Machine-learning estimates

SiNi5Ga2 [I4/mmm] by ML-r2SCAN => predicted energy band gap 0.00 eV
cubic Sr$_3$SnO(110) deposited on trigonal CaMg$_2$Sb$_2$(0001) by ML-r2SCAN+rVV10 (remark: this method failed a lab check) => separation work 0.80 J/m²
Mg$_5$U$_6$Co$_{13}$Bi$_2$ [I4/mcm], (001) surface plane by ML-BEEF-vdW, on RPBE's structures => BEEF-vdW-computed energy of adsorption for OH -0.75 eV
TiPdSi [Pnma], Pd and Ti on each other's sites, charge: 0 by ML-r2SCAN => energy required to interchange two atoms on nearby lattice sites 2.17 eV
SrPt6Ga12 [R-3m] by ML-r2SCAN => incompressibility 117 GPa
MgCd$_2$Se$_3$ [Cc], K dopant on a Cd site, growth conditions most conducive to defect formation by ML-r2SCAN+rVV10 with HSE06 band edges (remark: further charges may be stable) => defect formation energy at mid-gap 1.48 eV
Ca3BiN [Pm-3m], neutral N vacancy, N-rich by ML-r2SCAN => E$_{form}$ 3.24 eV
KBSe$_3$ [I4$_1$/a] by ML-r2SCAN (remark: without LO-TO splitting) => ω$_{max}$(Γ) 633 cm-1
Hf$_{0.69}$Sr$_{0.23}$Al$_{0.08}$O$_{0.709}$N$_{0.681}$ glass by ML-r2SCAN (remark: a learned potential made the glass) => static k value 19.0
IrSn/boron phosphide (110) Schottky contact by ML-r2SCAN => interfacial energy γ 1.38 J/m²
Ge$_5$Sb$_7$Te$_{11}$Se$_{77}$ glass (at.%) by ML-r2SCAN+rVV10 (remark: a learned potential made the glass) => Young's modulus E 14.4 GPa
tetragonal zinc fluoride (101) on orthorhombic indium(I) bromide (110) by ML-r2SCAN+rVV10 with HSE06 band edges => barrier height for holes going from the film to the substrate -4.50 eV